* WCo6Ge (Fm-3m), (331) surface: ML-DFT (r2SCAN) γ_surf 2.38 J/m2
* Pnma NdRhO3(100) with a Fm-3m DyH2(111) overlayer: ML-r²SCAN+rVV10 with HSE06 band edges (remark: this method failed a lab check; 4f levels left out) electron injection barrier 0.88 eV
* AgMgGaSe3 (Cm, No. 8), neutral vacant silver site, Ag-rich regime: ML-r²SCAN+rVV10 E_form 0.44 eV
* ZrCuRu (Pnma, No. 62), (100) surface: ML-r²SCAN+rVV10 electron work function 3.68 eV
* interface between RuB2 and ZnTe(001): ML-r²SCAN with HSE06 band edges (remark: this method failed a lab check) electron injection barrier 1.16 eV
* Cs2HfI4Br2 (Imm2), I migration by the interstitial mechanism, charge: 1, path: the easiest: ML-HSE06 on a learned potential's paths activation barrier for hopping 0.26 eV
* Rb3LiCd2Bi2O (Immm, No. 71), (015) surface: ML-DFT (r2SCAN) electron work function 2.82 eV
* Ag3SbO2S2 (C2, No. 5), arsenic-on-oxygen substitution: ML-r²SCAN+rVV10 with HSE06 band edges (remark: further charges may be stable) charge-state transition level (0/-1) referenced to the VBM 0.96 eV
* MgBe5Pd2Te8 (P-4m2, No. 115): ML-r²SCAN+rVV10 predicted energy band gap 0.40 eV
* crystalline Fe3W on top of a-Al2O3: ML-DFT (r2SCAN) (remark: a learned potential made the glass) unrelaxed W_ad 2.29 J/m2
* TlLu7Ta8O32 (C2, No. 5): ML-DFT (r2SCAN) K_0 172 GPa
* Zn2Sn2As3P (C2, No. 5), aluminum-on-zinc substitution: ML-hybrid DFT (HSE06) (remark: further charges may be stable) charge-state transition level (+1/0) referenced to the VBM 0.96 eV
* Ag2Al5 (R-3m, No. 166): ML-DFT (r2SCAN) predicted energy band gap 0.00 eV
* amorphous titanium niobium hafnium lanthanum oxide (Nb/(Ti+Nb+Hf+La) = 0.29, Hf/(Ti+Nb+Hf+La) = 0.19, La/(Ti+Nb+Hf+La) = 0.09): ML-DFT (r2SCAN) (remark: a learned potential made the glass) ε(0) 25.3
* amorphous titanium yttrium oxide (Y/(Ti+Y) = 0.21): ML-r²SCAN with HSE06's shift (remark: a learned potential made the glass; this method failed a lab check) predicted E_Tauc 4.14 eV
* K3Na3MgBe2Se15 (P212121, No. 19): ML-DFT (r2SCAN) clamped-ion permittivity ε_∞ computed with the r2SCAN functional 5.18